Rough figures, taken from calculations and perturbed at random

According to approximate HSE, a scandium–boron defect pair (ScSi–BC) in 4H-SiC (remark: B_C–Sc_Si can rearrange into a lower defect) has a binding energy (positive if they attract) (B_C(0) + Sc_Si(-1) → B_C–Sc_Si(-1)) of 0.64 eV. At the approximate HSE level, a vacancy–fluorine defect pair (VAl–FO) in θ-Al₂O₃ (C2/m, monoclinic) (remark: v_Al(-3) may not be converged) shows a binding energy (positive if they attract) (Fermi level at the conduction band's bottom) of 1.96 eV. According to approximate HSE, a tantalum–nitrogen defect pair (TaHf–NO) in o-HfO₂ (Pca2₁, orthorhombic) has a transition level above valence band (+3/+2) of 1.58 eV.